Estimates, from a fitted model

For each compound: ML-estimated band gap [eV]; ML-estimated formation enthalpy [eV per atom]
BaS0.85O0.15: 3.41 -2.43
Mo0.64W0.36S1.44Se0.56: 1.83 -0.89
SiIn12O20: 3.79 -1.99
K2PdSe4Si: 1.60 -0.90
Lu0.6Yb0.4VO4: 3.62 -3.16
Cu2.214Cd0.0561Zn0.8789Sn1.019Se4: 1.00 -0.48
Zr0.91Ge0.09S3: 1.92 -1.48
Pr13Rb9S24: 3.28 -2.14
Ni2Ge0.3Si0.7O4: 4.27 -1.95
Al0.89In0.11As: 2.21 -0.55
Zr0.8Ge0.2O2: 5.37 -3.43
Sm2Te2.85O0.15: 0.87 -1.73
LuGG (Lu3Ga5O12): 4.93 -2.91
monoclinic V2Ru2PbO10 (space group #14): 0.88 -1.75
Ni0.92Fe0.08O: 3.70 -1.29
Au2Se3B0.08O9.92: 2.87 -0.57